Estimates, from a fitted model

# ML-estimated band gap [eV]; ML-estimated heat of formation [eV/atom]; ML-estimated highest Raman-active frequency [cm⁻¹]; ML-estimated fusion temperature [K]
ZrTeSe5 is 0.8, -0.68, 287, 1000
CsZnSbS3 is 2.5, -0.88, 381, 920
KFe3CuSbSe6 is 0.79, -0.51, 282, 1100
Fe(CN)2 is 4.0, 0.24, 2215, 770
MgSe2 (C2/c) is 2.4, -0.99, 287, 1200
Tl0.77In0.8Sn0.23Se2 is 1.7, -0.54, 233, 900
Cu0.59In0.575Ge0.42S1.8O0.2 is 2.0, -0.64, 526, 1200
Rb2CdS0.08Se1.92O6 is 4.8, -1.49, 830, 1000
AuIn5Te4.8S3.2 is 1.0, -0.47, 334, 1100
Yb0.97Dy0.03O2H is 4.4, -2.79, 1810, 1700
Zr0.4Hf0.6O2 is 5.2, -3.86, 783, 2900
NiGaTe2 is 0.69, -0.39, 250, 1000
Ba4SrNb4O15 (P-3m1) is 3.9, -3.20, 858, 1800
LiCl0.25Br0.75 is 7.5, -1.89, 210, 810
Ni0.97Zn0.03O is 3.8, -1.26, 459, 2100
NaGePO4 is 5.6, -2.26, 1080, 1100
LiMg0.75Zn0.25P is 2.2, -0.85, 396, 1500
La3SmNiSe7 is 0.8, -1.90, 238, 1700
Pr3PSe5Br2 is 2.0, -1.68, 335, 1300
Cs2Hg2PdBr8 is 2.2, -1.05, 258, 640
Al1.82Fe0.18O3 is 4.3, -3.30, 854, 2000
RbTeCl3 is 2.3, -1.29, 293, 600
Si0.2TePb0.8 is 0.52, -0.30, 130, 1000
CuBiClO2 is 1.7, -1.13, 635, 1100